- film of Nb3Se4(10-10) on RuP2(001): ML-r2SCAN+rVV10 with HSE06 band edges (remark: this method failed a lab check) Schottky barrier to the conduction band 0.5 eV
- film of TaN(10-11) [P-6m2] on K2S(111): ML-r2SCAN+rVV10 with HSE06 band edges (remark: this method failed a lab check) Schottky barrier to the conduction band -0.2 eV
- film of VTc(111) on Gd3NbO7(010): ML-r2SCAN+rVV10 with HSE06 band edges (remark: this method failed a lab check; 4f levels left out) Schottky barrier to the conduction band 1.1 eV
- Fm-3m Ir(110) on Pnma NdBO3(011): ML-r2SCAN+rVV10 with HSE06 band edges (remark: this method failed a lab check; 4f levels left out) Schottky barrier to the conduction band 3.3 eV
- film of ScAl3(110) on RbTmS2(10-14): ML-r2SCAN+rVV10 with HSE06 band edges (remark: this method failed a lab check; 4f levels left out) Schottky barrier to the conduction band 0.6 eV
- film of Rh2P(100) on Sr2B2O5(001): ML-r2SCAN+rVV10 with HSE06 band edges (remark: this method failed a lab check) Schottky barrier to the conduction band 2.3 eV
- P6/mmm YSi2(10-11) on I4/mmm Li2CN2(101): ML-r2SCAN+rVV10 with HSE06 band edges (remark: this method failed a lab check) Schottky barrier to the conduction band 2.3 eV
- R-3m Y2C(0001) on F-43m ZnSe(111)B, fit 3: ML-r2SCAN+rVV10 with HSE06 band edges (remark: this method failed a lab check) Schottky barrier to the conduction band 0.5 eV
- film of TaB(010) on SrS(100), lattice match 2: ML-r2SCAN+rVV10 with HSE06 band edges (remark: this method failed a lab check) Schottky barrier to the conduction band 0.2 eV
- film of TbAs(100) on tetragonal BaTiO3(100): ML-r2SCAN+rVV10 with HSE06 band edges (remark: this method failed a lab check; 4f levels left out) Schottky barrier to the conduction band 0.2 eV
- film of PtCoO2(0001) on Ba2ZrO4(110): ML-r2SCAN+rVV10 with HSE06 band edges (remark: this method failed a lab check) Schottky barrier to the conduction band 2.0 eV
- film of Ag(111) on AgCd2GaS4(100): ML-r2SCAN+rVV10 with HSE06 band edges (remark: this method failed a lab check) Schottky barrier to the conduction band 0.7 eV
- film of NbSi2(10-11) on Bi2Se3(0001): ML-r2SCAN+rVV10 with HSE06 band edges (remark: this method failed a lab check) Schottky barrier to the conduction band -0.7 eV
- film of NiGe(101) on CaS(100): ML-r2SCAN+rVV10 with HSE06 band edges (remark: this method failed a lab check) Schottky barrier to the conduction band 1.2 eV
- Fm-3m LaS(100) on Fm-3m KBr(100): ML-r2SCAN+rVV10 with HSE06 band edges (remark: this method failed a lab check) Schottky barrier to the conduction band 0.4 eV
- P6/mmm LaCu2(10-11) on P63/mmc YCuO2(11-20): ML-r2SCAN+rVV10 with HSE06 band edges (remark: this method failed a lab check) Schottky barrier to the conduction band 1.3 eV